Surrogate-model predictions

When amorphous Si85Ti9B6 oxide is calculated with ML-r²SCAN+rVV10 (remark: a learned potential made the glass), the mean bond length ⟨d⟩ is 1.625 Å.
We ran ML-r²SCAN+rVV10 on amorphous Au16Ge14Se70 (remark: a learned potential made the glass) and found that its mean bond length ⟨d⟩ is 2.455 Å.
When amorphous Al28Te52S20 is calculated with ML-r²SCAN+rVV10 (remark: a learned potential made the glass), the mean bond length ⟨d⟩ is 2.497 Å.
We ran ML-r²SCAN on amorphous W48B36Ga16 (remark: a learned potential made the glass) and found that its mean bond length ⟨d⟩ is 2.569 Å.
When amorphous Si0.66B0.34O0.973N0.571 is calculated with ML-r²SCAN+rVV10 (remark: a learned potential made the glass), the mean bond length ⟨d⟩ is 1.597 Å.
When Fe65W12Cr7P16 glass is calculated with ML-r²SCAN (remark: a learned potential made the glass), the mean bond length ⟨d⟩ is 2.608 Å.
We ran ML-r²SCAN+rVV10 on amorphous In9Ge10Te81 (remark: a learned potential made the glass) and found that its mean bond length ⟨d⟩ is 2.800 Å.
We ran ML-r²SCAN on Zr74La11B15 glass (remark: a learned potential made the glass) and found that its mean bond length ⟨d⟩ is 3.140 Å.
When amorphous (SiO2)0.835(SrO)0.134(Ta2O5)0.031 is calculated with ML-r²SCAN+rVV10 (remark: a learned potential made the glass), the mean bond length ⟨d⟩ is 1.836 Å.
We ran ML-r²SCAN on Ni68Fe32 glass (remark: a learned potential made the glass) and found that its mean bond length ⟨d⟩ is 2.505 Å.
We ran ML-r²SCAN+rVV10 on amorphous 44Y2O3·28.4In2O3·27.6HfO2 (remark: a learned potential made the glass) and found that its mean bond length ⟨d⟩ is 2.217 Å.
We ran ML-r²SCAN+rVV10 on amorphous Nb5Te54S41 (remark: a learned potential made the glass) and found that its mean bond length ⟨d⟩ is 2.549 Å.
When amorphous Nb0.4Y0.31Si0.29O0.818N0.818 is calculated with ML-r²SCAN+rVV10 (remark: a learned potential made the glass), the mean bond length ⟨d⟩ is 2.104 Å.
We ran ML-r²SCAN+rVV10 on amorphous 57.7ZrO2·30.9CaO·8.2TiO2·3.1Y2O3 (remark: a learned potential made the glass) and found that its mean bond length ⟨d⟩ is 2.203 Å.
We ran ML-r²SCAN+rVV10 on amorphous 67B2O3·21.7P2O5·11.3SiO2 (remark: a learned potential made the glass) and found that its mean bond length ⟨d⟩ is 1.451 Å.
When amorphous 84.4SiO2·15.6Sc2O3 is calculated with ML-r²SCAN+rVV10 (remark: a learned potential made the glass), the mean bond length ⟨d⟩ is 1.770 Å.
We ran ML-r²SCAN on Zr60Ni40 glass (at.%) (remark: a learned potential made the glass) and found that its mean bond length ⟨d⟩ is 2.949 Å.
We ran ML-r²SCAN+rVV10 on amorphous Ge21Sb31S48 (remark: a learned potential made the glass) and found that its mean bond length ⟨d⟩ is 2.475 Å.
When amorphous Ge13Si21Sb18Te48 is calculated with ML-r²SCAN+rVV10 (remark: a learned potential made the glass), the mean bond length ⟨d⟩ is 2.644 Å.
When amorphous Ga9Si22Te45S24 is calculated with ML-r²SCAN+rVV10 (remark: a learned potential made the glass), the mean bond length ⟨d⟩ is 2.436 Å.
When amorphous Si0.91B0.09O0.451N1.003 is calculated with ML-r²SCAN+rVV10 (remark: a learned potential made the glass), the mean bond length ⟨d⟩ is 1.690 Å.
When amorphous Si0.9Zr0.1O0.706N0.863 is calculated with ML-r²SCAN+rVV10 (remark: a learned potential made the glass), the mean bond length ⟨d⟩ is 1.761 Å.
When amorphous La28Ge39S33 is calculated with ML-r²SCAN+rVV10 (remark: a learned potential made the glass), the mean bond length ⟨d⟩ is 2.717 Å.
We ran ML-r²SCAN on Fe63Co9Si10B18 glass (remark: a learned potential made the glass) and found that its mean bond length ⟨d⟩ is 2.468 Å.
When amorphous (SiO2)0.93(Ta2O5)0.07 is calculated with ML-r²SCAN+rVV10 (remark: a learned potential made the glass), the mean bond length ⟨d⟩ is 1.673 Å.
When amorphous In45Zn41Si14 oxide is calculated with ML-r²SCAN+rVV10 (remark: a learned potential made the glass), the mean bond length ⟨d⟩ is 2.033 Å.
When amorphous Ge36As21Se43 is calculated with ML-r²SCAN+rVV10 (remark: a learned potential made the glass), the mean bond length ⟨d⟩ is 2.442 Å.
We ran ML-r²SCAN+rVV10 on amorphous Hf0.49Ti0.29P0.22O1.432N0.452 (remark: a learned potential made the glass) and found that its mean bond length ⟨d⟩ is 2.001 Å.
We ran ML-r²SCAN+rVV10 on amorphous 62.8ZrO2·22.3TiO2·6.4Y2O3·8.5SiO2 (remark: a learned potential made the glass) and found that its mean bond length ⟨d⟩ is 2.096 Å.
We ran ML-r²SCAN+rVV10 on amorphous Ga14Sn9Si13S64 (remark: a learned potential made the glass) and found that its mean bond length ⟨d⟩ is 2.297 Å.
When W58Hf37Ni5 glass is calculated with ML-r²SCAN (remark: a learned potential made the glass), the mean bond length ⟨d⟩ is 2.965 Å.
We ran ML-r²SCAN+rVV10 on amorphous Bi18Sb20Ga14S48 (remark: a learned potential made the glass) and found that its mean bond length ⟨d⟩ is 2.535 Å.